Estimates, from a fitted model

ML-estimated band gap E_g [electronvolts]:
In6Si3Ag6Sn2Se20, 1.74
MgGdAsO, 1.89
Sb2Se2.4S0.6, 1.20
Ca3YP3O12, 7.34
Cu2CdGeS3.05Se0.95, 1.86
CeCsO2, 3.04
CoSmPS2O6, 3.28
ScNiO2, 2.02
As0.45P0.55, 0.20
Ni2CdS4, 0.76
Ba0.96Sr0.04S, 3.76
Tl0.875K0.375Sb7.25Pb3.5S15, 1.48
BaMo2WO9, 1.91
P2O, 2.47
In4Ba4EuTe4S7, 2.01
SrAgBF, 1.45